Estimated by a model fitted to DFT

{"formula": "4H-SiC", "case": "one P atom in place of a host C atom next to a vacant Si site", "xc": "ML-HSE06", "binding energy (positive if they attract) (Fermi level at the valence band's top) [eV]": 1.6}
{"formula": "monoclinic ZrO2", "case": "nearest-neighbor pair of phosphorus in place of one oxygen atom and calcium on the zirconium site", "xc": "ML-predicted HSE06", "remark": "shallow levels aren't counted", "+5/+3 level relative to the VBM [eV]": 1.59}
{"formula": "AlAs", "sg": "F-43m", "case": "+3 state of interstitially diffusing La, zinc-blende", "xc": "ML-HSE06", "migration barrier [eV]": 1.63}
{"formula": "anatase TiO2", "sg": "I41/amd", "case": "substitutional Te on the O site immediately neighbouring one K atom in an interstitial position", "xc": "ML-predicted HSE06", "complex binding energy for total charge +3 [eV]": -0.08}
{"formula": "α-quartz SiO2", "case": "interstitial Li next to interstitial Li", "xc": "ML-HSE06", "equilibrium binding energy at the conduction band's bottom [eV]": 0.38}
{"formula": "HfO2", "sg": "P21/c", "case": "Pd_int in the +1 charge state, monoclinic", "xc": "estimated r2SCAN", "diffusion barrier [eV]": 2.85}
{"formula": "rutile GeO2", "case": "substitutional Na on the Ge site in the first coordination shell of interstitial N", "xc": "ML-predicted HSE06", "charge-neutral pair binding energy [eV]": 3.85}
{"formula": "Hf0.5Zr0.5O2 in hafnia's polar orthorhombic form, with Hf and Zr in alternate (001) planes", "case": "O substituting for Hf beside Ge in place of one Zr atom", "xc": "estimated HSE06", "remark": "shallow levels aren't counted", "transition level above valence band (0/-1) [eV]": 3.15}